amorphous Sc56Hf27La17 oxide by ML-r²SCAN with HSE06's shift (remark: a learned potential made the glass; this method failed a lab check) => predicted Tauc band gap 5.42 eV
Pb(111) deposited on Ta3N5(110) (pseudobrookite structure) by ML-r²SCAN+rVV10 with HSE06 band edges => Φ_Bn 0.28 eV
non-crystalline Hf28.5Al3.7Ti1.7O66 by ML-r²SCAN with HSE06's shift (remark: a learned potential made the glass; this method failed a lab check) => predicted Tauc band gap 4.59 eV
interface of Zn0.125Cd0.8125Mg0.0625Se with AlSb0.9375As0.0625, (001) orientation, at the in-plane lattice constant of InAs by ML-HSE06 with spin–orbit coupling (remark: this method failed a lab check) => electron barrier from the first layer into the second layer 1.17 eV
La5Mo3N8 (space group P21/m) by ML-r2SCAN => modulus of rigidity 76 GPa
YAgP2S6 (space group P1, triclinic) by ML-HSE06 => predicted band gap 3.19 eV
Rh(100)/BaSi2O5(100) interface by ML-r²SCAN+rVV10 with HSE06 band edges (remark: this method failed a lab check) => Φ_Bn 3.02 eV
Pb(111) deposited on La2SiO5(100) (X1 oxyorthosilicate structure) by ML-r²SCAN+rVV10 (remark: this method failed a lab check) => work of separation 0.58 J/m²
ZrTiAs (space group Cm, monoclinic) by ML-r2SCAN => bulk modulus 141 GPa
Sr2Ti2SnWO11 (space group C2/c) by ML-r²SCANh => low-frequency dielectric constant 22.5
La2YP2 (space group P4/mbm), neutral P vacancy, P-rich by ML-r²SCAN+rVV10 => formation energy 4.38 eV
amorphous Al56Si40Ti4 oxide by ML-HSE06 (remark: a learned potential made the glass) => predicted electronic band gap taking tail states into account 4.73 eV